formula & space group & system & functional & result \\
\hline
YOCl & P4/nmm & temp. 300 K & ML-r2SCAN meta-GGA & lattice thermal conductivity in 100 nm grains 4.5 W/(m K) \\
C2H6KN4O4V & Fdd2 & - & ML-r²SCAN+rVV10 and r²SCAN & largest clamped film e31f 0.119 C/m² \\